# Machine-learning estimates for known or invented materials (not first-principles results)

Compound & Space group & Functional & Hole effective mass [m_0] \\
\hline
monoclinic Ni₂Cd₁₀Mn₃O₂₀ & C2 & ML-r²SCAN+U & 4.1 \\
monoclinic RhZn₂SbS₆ & P2₁/c & ML-r2SCAN meta-GGA & 1.48 \\
monoclinic PdFe₂K₂O₆ & C2/m & ML-r²SCAN+U & 4.3 \\
Li2CuO2 & C2/m & ML-r2SCAN meta-GGA & 4.4 \\
orthorhombic Nb₂SnO₆ & Pnma & ML-r²SCAN+rVV10 & 2.51 \\
B12H16N6O10 & P-1 & ML-r²SCAN+rVV10 & 7.0 \\
triclinic WCrInO₆ & P-1 & ML-r²SCAN+U & 7.9 \\
monoclinic ZrBa₂S₄ & P2₁/m & ML-r²SCAN+rVV10 & 1.43 \\
orthorhombic BeNa₂F₄ & Pnma & ML-r2SCAN meta-GGA & 12.8 \\
cubic Fe₃TeI₄ & P2₁3 & ML-r²SCAN+U+rVV10 & 7.0 \\
monoclinic CrY₂N₄ & P2₁/m & ML-r2SCAN meta-GGA & 1.30 \\
triclinic Bi₂In₂H₉F₃ & P-1 & ML-r²SCAN+rVV10 & 0.81 \\